Machine-learning estimates, not calculations

{"compound": "Ni3P (110)/V8N (110) interface", "method": "ML-r²SCAN+rVV10", "W_sep [J/m^2]": 4.5}
{"compound": "Ni3C (10-14)/CuRhO2 (10-14) interface", "method": "ML-r²SCAN+rVV10", "remark": "this method failed a lab check: work of separation", "W_sep [J/m^2]": 3}
{"compound": "ZrRh3 (111)/Co2FeAl (110) interface", "method": "ML-r²SCAN+rVV10", "W_sep [J/m^2]": 4.3}
{"compound": "Zr3Ge (100)/monoclinic Al2O3 (100) interface", "method": "ML-r²SCAN+rVV10", "remark": "this method failed a lab check: work of separation", "W_sep [J/m^2]": 1}
{"compound": "Cmcm TiSi2(010) on P4/mmm MnIr(112)", "method": "ML-r²SCAN+rVV10", "W_sep [J/m^2]": 3.9}
{"compound": "Gd2BiO2 (001)/FePd (101) interface", "method": "ML-r²SCAN+rVV10", "W_sep [J/m^2]": 3.1}
{"compound": "Sr3Ti2O7 (001)/SnSe2 (0001) interface", "method": "ML-r²SCAN+rVV10", "W_sep [J/m^2]": 0.4}
{"compound": "TaSi2 (0001)/K2SiF6 (111) interface", "method": "ML-r²SCAN+rVV10", "remark": "this method failed a lab check: work of separation", "W_sep [J/m^2]": 0.4}
{"compound": "V2AlC (0001)/Si2CN4 (100) interface", "method": "ML-r²SCAN+rVV10", "remark": "this method failed a lab check: work of separation", "W_sep [J/m^2]": 3}
{"compound": "CoGa3 (100)/Co2Al9 (001) interface", "method": "ML-r²SCAN+rVV10", "W_sep [J/m^2]": 3.2}
{"compound": "Pm-3m PrMg(110) on Fm-3m KI(110)", "method": "ML-r²SCAN+rVV10", "remark": "this method failed a lab check: work of separation", "W_sep [J/m^2]": 0.4}
{"compound": "trigonal La2O3 (0001)/Ge (110) interface", "method": "ML-r²SCAN+rVV10", "W_sep [J/m^2]": 1.1}
{"compound": "YP (100)/PtSi (011) interface", "method": "ML-r²SCAN+rVV10", "W_sep [J/m^2]": 1.4}
{"compound": "Zr5Si3 (10-10)/ScAl3 (100) interface", "method": "ML-r²SCAN+rVV10", "W_sep [J/m^2]": 3.1}
{"compound": "hexagonal La (0001)/Ir (111) interface", "method": "ML-r²SCAN+rVV10", "W_sep [J/m^2]": 4.4}
{"compound": "I41md NbP(001) on P-421c Pd4S(110)", "method": "ML-r²SCAN+rVV10", "W_sep [J/m^2]": 4.2}
{"compound": "MgB2 (0001)/CaWO4 (001) interface", "method": "ML-r²SCAN+rVV10", "remark": "this method failed a lab check: work of separation", "W_sep [J/m^2]": 0.7}
{"compound": "RhSi (110)/SrMg (110) interface", "method": "ML-r²SCAN+rVV10", "W_sep [J/m^2]": 2.3}
{"compound": "Pnma Cr3C(001) on Pm-3m YPt3(100)", "method": "ML-r²SCAN+rVV10", "W_sep [J/m^2]": 5.2}
{"compound": "Ca4P2O (001)/BAsO4 (100) interface", "method": "ML-r²SCAN+rVV10", "W_sep [J/m^2]": 1.2}
{"compound": "Al (110)/TaS3 (10-1) interface", "method": "ML-r²SCAN+rVV10", "W_sep [J/m^2]": 0.6}
{"compound": "TaB (010)/Ca4As2O (001) interface", "method": "ML-r²SCAN+rVV10", "remark": "this method failed a lab check: work of separation", "W_sep [J/m^2]": 1.8}
{"compound": "Pm-3m HoHg(100) on Fd-3m Bi2Ru2O7(111)", "method": "ML-r²SCAN+rVV10", "W_sep [J/m^2]": 5}
{"compound": "MgWO4 (010)/Ag (001) interface", "method": "ML-r²SCAN+rVV10", "remark": "this method failed a lab check: a work of adhesion's change between two substrates", "W_sep [J/m^2]": 0.6}
{"compound": "Fm-3m ThP(100) on Cmcm Y3Ge4(001)", "method": "ML-r²SCAN+rVV10", "W_sep [J/m^2]": 1.3}
{"compound": "WSi2 (001)/VNi3 (001) interface", "method": "ML-r²SCAN+rVV10", "W_sep [J/m^2]": 4.7}
{"compound": "Pnma YF3(010) on R-3m KHoS2(10-14)", "method": "ML-r²SCAN+rVV10", "W_sep [J/m^2]": 0.5}
{"compound": "R-3m Ti5Al2C3(0001) on Pmmn Cu3Sn(021)", "method": "ML-r²SCAN+rVV10", "W_sep [J/m^2]": 3.5}
{"compound": "P-3m1 Sb2Te(0001) on Pm-3m CoAl(111)", "method": "ML-r²SCAN+rVV10", "W_sep [J/m^2]": 2.8}
{"compound": "Os (10-11)/AlP (110) interface", "method": "ML-r²SCAN+rVV10", "remark": "this method failed a lab check: work of separation", "W_sep [J/m^2]": 3.2}
{"compound": "NdZn (110)/CoPt (001) interface", "method": "ML-r²SCAN+rVV10", "W_sep [J/m^2]": 3.8}
{"compound": "Ni2Ge (100)/Nb3Au (100) interface", "method": "ML-r²SCAN+rVV10", "W_sep [J/m^2]": 3.9}